Neural-network predictions for materials that may not exist (not calculations):

(210) Ti3Mo surface (No. 223); ML-DFT-PBEsol; work function: 3.9 eV
strontium nitride bromide (No. 166), bromine vacancy diffusion, ion charge: 3, path: the easiest; ML-r2SCAN on a learned potential's paths; migration barrier: 1.2 eV
PrB2O4I (No. 2); ML-DFT (r2SCAN) (remark: without LO-TO splitting); highest zone-center phonon frequency: 1511 cm⁻¹
bismuth (No. 166), isolated Mg solute atom; ML-r2SCAN+rVV10; heat of solution from its element: 0.4 eV